Machine-learning estimates, not calculations

Formula  Symmetry  System  Method  Result
Si-I  -  nearest-neighbor Nb$_{\mathrm{Si}}$–Na$_{\mathrm{i}}$ pair  estimated HSE  pair binding energy (positive if bound) for Nb$_{\mathrm{Si}}^{0}$ + Na$_{\mathrm{i}}^{1+}$ + e⁻ → (Nb$_{\mathrm{Si}}$-Na$_{\mathrm{i}}$)$^{0}$ 0.3 eV
corundum (Al$_{2}$O$_{3}$)  -  nearest-neighbor Li$_{\mathrm{Al}}$–Mg$_{\mathrm{Al}}$ pair  surrogate HSE  pair binding energy (positive if bound) for Li$_{\mathrm{Al}}^{0}$ + Mg$_{\mathrm{Al}}^{1-}$ → (Li$_{\mathrm{Al}}$-Mg$_{\mathrm{Al}}$)$^{1-}$ 0.38 eV
3C-SiC  F$\bar{4}$3m  nearest-neighbor Bi$_{\mathrm{C}}$–Cl$_{\mathrm{C}}$ pair  estimated HSE  pair binding energy (positive if bound) for Bi$_{\mathrm{C}}^{1+}$ + Cl$_{\mathrm{C}}^{2+}$ → (Bi$_{\mathrm{C}}$-Cl$_{\mathrm{C}}$)$^{3+}$ -0.59 eV
baddeleyite-type HfO$_{2}$  -  nearest-neighbor Ta$_{\mathrm{Hf}}$–Li$_{\mathrm{i}}$ pair  ML-HSE  pair binding energy (positive if bound) for Fermi level at the host's own trapped hole's level -0.13 eV
monoclinic ZrO$_{2}$  -  nearest-neighbor H$_{\mathrm{i}}$–N$_{\mathrm{i}}$ pair  estimated HSE  pair binding energy (positive if bound) for Fermi level at the host's own trapped hole's level -0.13 eV
wurtzite GaN  P6$_{3}$mc  nearest-neighbor Ca$_{\mathrm{Ga}}$–Y$_{\mathrm{Ga}}$ pair  ML-predicted HSE  pair binding energy (positive if bound) for neutral pair from neutral constituents -0.01 eV
hafnon (HfSiO$_{4}$)  -  nearest-neighbor C$_{\mathrm{O}}$–V$_{\mathrm{Si}}$ pair  estimated HSE  pair binding energy (positive if bound) for C$_{\mathrm{O}}^{6+}$ + V$_{\mathrm{Si}}^{0}$ → (C$_{\mathrm{O}}$-V$_{\mathrm{Si}}$)$^{6+}$ 5.74 eV